Estimated by a model fitted to DFT

{"compound": "hexagonal Ta4AlC3(0001) with a cubic ZrW2(110) overlayer", "method": "estimated r²SCAN+rVV10", "work of separation [J/m²]": 4.67}
{"compound": "rhombohedral BiFeO3(11-20) with a cubic TiIr3(110) overlayer", "method": "estimated r²SCAN+rVV10", "remark": "this method failed a lab check: work of separation", "work of separation [J/m²]": 3.31}
{"compound": "monoclinic TaON(100) with a tetragonal CaMoO4(001) overlayer", "method": "estimated r²SCAN+rVV10", "work of separation [J/m²]": 1.85}
{"compound": "rhombohedral RbErS2(10-11) with a cubic Rh(100) overlayer", "method": "estimated r²SCAN+rVV10", "remark": "this method failed a lab check: work of separation", "work of separation [J/m²]": 1.48}
{"compound": "cubic Ni(100) with a trigonal HfTe2(0001) overlayer", "method": "estimated r²SCAN+rVV10", "work of separation [J/m²]": 1.5}
{"compound": "rhombohedral Ca2AsI(10-14) with a cubic HoAs(100) overlayer", "method": "estimated r²SCAN+rVV10", "remark": "this method failed a lab check: work of separation", "work of separation [J/m²]": 0.64}
{"compound": "cubic ThO2(111) with a cubic AgBr(100) overlayer", "method": "estimated r²SCAN+rVV10", "work of separation [J/m²]": 0.51}
{"compound": "Pm-3n Mo3Si(111) on R-3m RbErS2(0001)", "method": "estimated r²SCAN+rVV10", "remark": "this method failed a lab check: work of separation", "work of separation [J/m²]": 0.41}
{"compound": "rhombohedral SnSb2Te4(0001) with a cubic Na(110) overlayer", "method": "estimated r²SCAN+rVV10", "remark": "this method failed a lab check: work of separation", "work of separation [J/m²]": 0.9}
{"compound": "orthorhombic TiGe2(010) with a tetragonal CoGa3(111) overlayer", "method": "estimated r²SCAN+rVV10", "work of separation [J/m²]": 2.12}
{"compound": "cubic SrF2(111) with a hexagonal Ho(0001) overlayer", "method": "estimated r²SCAN+rVV10", "remark": "this method failed a lab check: work of separation", "work of separation [J/m²]": 0.73}
{"compound": "tetragonal Sn(100) with an orthorhombic TiGe2(001) overlayer", "method": "estimated r²SCAN+rVV10", "work of separation [J/m²]": 1.4}
{"compound": "orthorhombic Cr3C2(001) with a hexagonal Zr5Si3(10-10) overlayer", "method": "estimated r²SCAN+rVV10", "work of separation [J/m²]": 4.19}
{"compound": "C2/m TaSb2(10-1) on Fd-3m YIr2(100)", "method": "estimated r²SCAN+rVV10", "work of separation [J/m²]": 2.33}
{"compound": "cubic YIr2(110) with a hexagonal Lu(0001) overlayer", "method": "estimated r²SCAN+rVV10", "work of separation [J/m²]": 4.37}
{"compound": "orthorhombic CaTi2O4(001) with a cubic LaZn(110) overlayer", "method": "estimated r²SCAN+rVV10", "work of separation [J/m²]": 1.67}
{"compound": "cubic PrCd(111) with a hexagonal Zn(0001) overlayer", "method": "estimated r²SCAN+rVV10", "work of separation [J/m²]": 1.81}
{"compound": "P63/mmc ZrNi3(10-10) on I4/mmm Sr4As2O(110)", "method": "estimated r²SCAN+rVV10", "remark": "this method failed a lab check: work of separation", "work of separation [J/m²]": 1.67}
{"compound": "P63/mmc PtSn(10-10) on P6/mmm NbB2(10-11)", "method": "estimated r²SCAN+rVV10", "work of separation [J/m²]": 1.78}
{"compound": "cubic Rb2TeCl6(110) with a tetragonal Nb5Ge3(110) overlayer", "method": "estimated r²SCAN+rVV10", "remark": "this method failed a lab check: work of separation", "work of separation [J/m²]": 1.44}
{"compound": "rhombohedral Ge4As2Te7(0001) with a hexagonal YGa2(11-20) overlayer", "method": "estimated r²SCAN+rVV10", "remark": "this method failed a lab check: work of separation", "work of separation [J/m²]": 0.97}
{"compound": "hexagonal GaN(11-20) with a cubic La(100) overlayer", "method": "estimated r²SCAN+rVV10", "remark": "this method failed a lab check: work of separation", "work of separation [J/m²]": 2.92}
{"compound": "I41/amd ThCl4(101) on P42/mmc PtS(101)", "method": "estimated r²SCAN+rVV10", "work of separation [J/m²]": 0.61}
{"compound": "monoclinic SnNb2O6(100) with an orthorhombic LaInO3(110) overlayer", "method": "estimated r²SCAN+rVV10", "work of separation [J/m²]": 1.09}
{"compound": "orthorhombic ZrGe2(010) with a cubic Cr3Si(110) overlayer", "method": "estimated r²SCAN+rVV10", "work of separation [J/m²]": 4.43}
{"compound": "tetragonal Ag2ZnSnS4(001) with a cubic RuS2(100) overlayer", "method": "estimated r²SCAN+rVV10", "work of separation [J/m²]": 0.78}
{"compound": "orthorhombic Ru5Si3(010) with a tetragonal Sr2Nb5O9(001) overlayer", "method": "estimated r²SCAN+rVV10", "work of separation [J/m²]": 1.98}
{"compound": "P6/mmm MgB2(10-10) on P21212 As2SO6(001)", "method": "estimated r²SCAN+rVV10", "remark": "this method failed a lab check: work of separation", "work of separation [J/m²]": 1.06}
{"compound": "cubic KBr(100) with a cubic Ta(100) overlayer", "method": "estimated r²SCAN+rVV10", "remark": "this method failed a lab check: work of separation", "work of separation [J/m²]": 0.47}
{"compound": "cubic NiMnSb(111) with a cubic LaMg3(110) overlayer", "method": "estimated r²SCAN+rVV10", "work of separation [J/m²]": 2.25}
{"compound": "Pnnm Zr2Se(100) on Pnma IrSi(011)", "method": "estimated r²SCAN+rVV10", "work of separation [J/m²]": 2.22}
{"compound": "rhombohedral CaUO4(01-12) with a hexagonal GaN(10-10) overlayer", "method": "estimated r²SCAN+rVV10", "work of separation [J/m²]": 1.11}